Surrogate-model predictions

| formula | method | remark | result |
|---|---|---|---|
| monoclinic TaSb2(20-1) on top of tetragonal Ba2ZrO4(110) | surrogate r²SCAN+rVV10 | this method failed a lab check: work of separation | work of separation per unit area 1.01 J/m2 |
| cubic SrTl(110) on top of cubic TiN(100) | surrogate r²SCAN+rVV10 | - | work of separation per unit area 1.1 J/m2 |
| N-terminated Ta2N(0001)/Na(110) interface | surrogate r²SCAN+rVV10 | this method has passed no lab check, and failed one on pairs that react | interface separation energy 1.41 J/m2 |
| Pm-3m NiAl(110) on P2/c GdTaO4(010) | surrogate r²SCAN+rVV10 | this method failed a lab check: work of separation | work of separation per unit area 0.92 J/m2 |
| CaCu5-type YCo5(11-21) on top of cubic V3Si(110) | surrogate r²SCAN+rVV10 | - | work of separation per unit area 4.46 J/m2 |
| CuAu-type NbIr(101) on top of tetragonal Cu2ZnGeSe4(001) | surrogate r²SCAN+rVV10 | this method failed a lab check: work of separation | work of separation per unit area 1.99 J/m2 |
| cubic PbSe(110) on top of monoclinic Ga4GeO8(001) | surrogate r²SCAN+rVV10 | - | work of separation per unit area 0.97 J/m2 |
| tetragonal Cu2CdSiTe4(001) on top of stannite-type Ag2ZnSnS4(001) | surrogate r²SCAN+rVV10 | - | work of separation per unit area 0.51 J/m2 |
| TiAl-terminated Ti3AlN(111)/Pb(001) interface | surrogate r²SCAN+rVV10 | this method has passed no lab check, and failed one on pairs that react | interface separation energy 1.92 J/m2 |
| Fd-3m LiZn(110) on I4/mmm Ba2ZnN2(001) | surrogate r²SCAN+rVV10 | this method failed a lab check: work of separation | work of separation per unit area 0.93 J/m2 |
| face-centered cubic Pt(110) on top of orthorhombic CaZrO3(100) | surrogate r²SCAN+rVV10 | this method failed a lab check: work of separation | work of separation per unit area 1.98 J/m2 |
| body-centered cubic Mo(111) on top of B2 TlCl(100) | surrogate r²SCAN+rVV10 | this method failed a lab check: work of separation | work of separation per unit area 1.17 J/m2 |
| Fm-3m TaN(100) on Pm-3m TmTl(110) | surrogate r²SCAN+rVV10 | - | work of separation per unit area 2.11 J/m2 |
| cubic LaCd(100) on top of cubic TiRu(110) | surrogate r²SCAN+rVV10 | - | work of separation per unit area 2.82 J/m2 |
| β-silicon nitride-type Si3N4(10−10)/Sc(0001) interface | surrogate r²SCAN+rVV10 | this method failed its lab check | interface separation energy 3.1 J/m2 |
| tetragonal Ta4N5(001) on top of hexagonal TiSe(10-10) | surrogate r²SCAN+rVV10 | - | work of separation per unit area 1.14 J/m2 |
| face-centered cubic Au(111) on top of cubic TiIr3(100) | surrogate r²SCAN+rVV10 | - | work of separation per unit area 4.08 J/m2 |
| rhombohedral BiFeO3(11-20) on top of mullite-type Bi2Al4O9(010) | surrogate r²SCAN+rVV10 | - | work of separation per unit area 0.83 J/m2 |
| cubic ZrN(100) on top of cubic PbSe(100) | surrogate r²SCAN+rVV10 | this method failed a lab check: work of separation | work of separation per unit area 1.01 J/m2 |
| cubic Bi2Sn2O7(110) on top of cubic Rb2TeCl6(100) | surrogate r²SCAN+rVV10 | - | work of separation per unit area 0.21 J/m2 |
| CsCl-type ErMg(111) on top of tetragonal MnIr(101) | surrogate r²SCAN+rVV10 | - | work of separation per unit area 3.28 J/m2 |
| orthorhombic TiGe2(111) on top of orthorhombic VB(001) | surrogate r²SCAN+rVV10 | - | work of separation per unit area 3.73 J/m2 |
| fluorite-type PtIn2(111) on top of hexagonal Cd(0001) | surrogate r²SCAN+rVV10 | - | work of separation per unit area 1.2 J/m2 |
| P63/mmc Ti2AlN(0001) on F-43m SiC(111)A | surrogate r²SCAN+rVV10 | this method failed a lab check: work of separation | work of separation per unit area 5.23 J/m2 |
| P42/mnm Bi2MgO6(110) on I4/mcm BaTe2(112) | surrogate r²SCAN+rVV10 | - | work of separation per unit area 1.73 J/m2 |
| P63/mmc Nb4AlC3(0001) on P63/mmc Ta2AlC(0001) | surrogate r²SCAN+rVV10 | - | work of separation per unit area 6.14 J/m2 |
| orthorhombic ZrGe2(010) on top of orthorhombic NiSi(011) | surrogate r²SCAN+rVV10 | - | work of separation per unit area 2.72 J/m2 |
| body-centered cubic K(110) on top of tetragonal Si3Ge(112) [diamond structure (110)] | surrogate r²SCAN+rVV10 | this method failed a lab check: work of separation | work of separation per unit area 1.16 J/m2 |
| B35 CoSn(0001) on top of β-Co(111) | surrogate r²SCAN+rVV10 | - | work of separation per unit area 3.87 J/m2 |
| cubic FeSi(110) on top of orthorhombic PtO2(100) | surrogate r²SCAN+rVV10 | - | work of separation per unit area 4.21 J/m2 |
| TiSi(001)/La(111) interface | surrogate r²SCAN+rVV10 | this method has passed no lab check, and failed one on pairs that react | interface separation energy 2.51 J/m2 |
| face-centered cubic Al(111) on top of SiO2(110) (I-42d) | surrogate r²SCAN+rVV10 | this method failed a lab check: work of separation | work of separation per unit area 1.48 J/m2 |